Machine-learning estimates, not calculations

3C-silicon carbide, defect pair of chlorine replacing carbon and chlorine replacing carbon (Cl_C–Cl_C); ML-estimated HSE06 hybrid DFT (remark: shallow levels aren't counted); transition level below conduction band (+3/+2) 0.97 eV
bixbyite In2O3 (Ia-3), Lu on In's site next to S on O's site; surrogate HSE06 hybrid DFT; binding energy (positive if they attract) (Lu_In(0) + S_O(0) → Lu_In–S_O(0)) -0.22 eV
diamond cubic silicon (Fd-3m), defect pair of carbon in an interstitial position and chromium in an interstitial position (C_i–Cr_i); ML-estimated HSE06 hybrid DFT (remark: shallow levels aren't counted); transition level above valence band (+1/0) 0.25 eV
θ-aluminum oxide, defect pair of fluorine replacing oxygen and titanium replacing aluminum (F_O–Ti_Al); ML-predicted HSE06 hybrid DFT (remark: shallow levels aren't counted); transition level above valence band (0/-2) 6.39 eV
alpha-gallium nitride, defect pair of barium replacing gallium and indium replacing gallium (Ba_Ga–In_Ga); ML-estimated HSE06 hybrid DFT; binding energy (positive if they attract) (Fermi level at mid-gap) -0.04 eV
monoclinic hafnia, defect pair of antisite oxygen on the hafnium sublattice and a native oxygen interstitial (O_Hf–O_i); surrogate HSE06 hybrid DFT; binding energy (positive if they attract) (Fermi level at the host's own trapped hole's level) -0.41 eV
alpha-quartz silica, defect pair of chromium in an interstitial position and fluorine in an interstitial position (Cr_i–F_i); ML-estimated HSE06 hybrid DFT; binding energy (positive if they attract) (Fermi level at mid-gap) 1.58 eV